| Compound | Space group | Functional | Remark | Result |
|---|---|---|---|---|
| 1L PtS2 in contact with Zn (10-10) | - | ML-r2SCAN+rVV10 with HSE06 band edges | this method failed a lab check | Ec − EF at the interface 0.78 eV |
| a-Hf0.51Ta0.22Al0.14Zr0.13Ox | - | ML-r2SCAN+rVV10 | a learned potential made the glass | E_form -3.49 eV/atom |
| YPt2/InAs (100) interface | - | ML-r2SCAN meta-GGA | - | specific interface energy γi 0.38 J m⁻² |
| NiSb (0001)/TaVO5 (100) interface | - | ML-r2SCAN+rVV10 with HSE06 band edges | this method failed a lab check | Ec − EF at the interface 0.10 eV |
| Na2Mg3F8 | Cmcm, no. 63 | ML-r2SCAN+rVV10 | without LO-TO splitting | highest Γ-point phonon frequency 553 1/cm |
| Nb8Cu23Y | P4/mmm, no. 123 | ML-r2SCAN meta-GGA | - | predicted bandgap 0.00 eV |
| Fe–Nb–B metallic glass (62 at.% Fe, 4 at.% Nb and 34 at.% B) | - | ML-r2SCAN meta-GGA | a learned potential made the glass | gravimetric density 7.15 g/cc |
| Ca3LaRh8 | R3m, no. 160 | ML-r2SCAN meta-GGA | - | intraband plasma frequency 4.20 eV |